{"compound": "a-ErPrO3/4H-SiC stack", "method": "ML-r²SCAN with hybrid band edges", "remark": "a learned potential made the glass; this method failed a lab check; 4f levels left out", "CBO (ErPrO3 − 4H-SiC) [eV]": -0.14}
{"compound": "interface of In0.0625Al0.9375As0.5625Sb0.4375 with InAs0.75P0.25, strained to In0.3125Ga0.6875As0.9375P0.0625 (001)", "method": "ML-HSE06 + SOC", "remark": "this method failed a lab check", "CBO (InAs0.75P0.25 − In0.0625Al0.9375As0.5625Sb0.4375) [eV]": -0.81}
{"compound": "Fr5Li2CaH9", "space_group": "Pcca, no. 54", "method": "ML-r2SCAN", "shear elastic modulus [GPa]": 8.4}
{"compound": "Fm-3m Na2Te(111) on P-4m2 CdZnTe2(100) [zincblende (110)]", "method": "ML-r²SCAN+rVV10 with HSE06 band edges", "VBO (Na2Te − CdZnTe2) [eV]": -0.35}
{"compound": "Pt3In contact on Si(110), with Al segregation", "method": "ML-r²SCAN with HSE06 band edges", "remark": "this method failed a lab check", "electron barrier height [eV]": 0.69}
{"compound": "glassy 57Ga2O3·43Al2O3", "method": "ML-r²SCAN+rVV10", "remark": "a learned potential made the glass", "Young's modulus [GPa]": 133}
{"compound": "Lu4Hf3O12", "space_group": "P-1, no. 2", "method": "ML-r2SCAN", "E_form [eV per atom]": -3.85}
{"compound": "Ge2WO6(1 0 0) surface", "space_group": "P42/mnm, no. 136", "system": "from the bulk band edges", "method": "ML-r²SCAN+U", "ionization potential [eV]": 6.65}
{"compound": "Im-3m Fe(110) on Pm-3m TiIr3(111)", "method": "ML-r²SCAN+rVV10", "remark": "this method failed a lab check", "separation work [J/m²]": 5.73}
{"compound": "glassy 33.3Al2O3·45HfO2·11.6B2O3·10.1Sc2O3", "method": "ML-r²SCAN+rVV10", "remark": "a learned potential made the glass", "volumetric mass density [g/cm³]": 5.36}
{"compound": "YGe on SiGe(110)", "method": "ML-r2SCAN", "interfacial energy [J/m²]": 0.75}
{"compound": "NpPaAg2Te2S8", "space_group": "P-3m1, no. 164", "method": "ML-HSE06", "estimated electronic band gap [eV]": 1.30}
{"compound": "Ac3GaO6(3 1 1) surface", "space_group": "Cmc21, no. 36", "system": "from the bulk band edges", "method": "ML-HSE06", "ionization potential [eV]": 5.53}
{"compound": "SrLa3In2SbSe6O", "space_group": "R3m, no. 160", "system": "Sb_O center", "method": "ML-HSE06", "remark": "further charges may be stable", "(0/-1) CTL above the VBM [eV]": 0.58}
{"compound": "SrHfO3/PbHf0.5Sn0.5O3 on PbZr0.5Ti0.5O3(001)", "method": "an ML model of a dielectric-dependent hybrid + SOC", "remark": "this method failed a lab check", "VBO (SrHfO3 − PbHf0.5Sn0.5O3) [eV]": -1.03}
{"compound": "Cu2Ga2TeS3", "space_group": "C2", "system": "Te vacancy, in the growth that favours it most", "method": "ML-r²SCAN with HSE06 band edges", "remark": "further charges may be stable", "defect formation energy E^f for a mid-gap Fermi level [eV]": 1.75}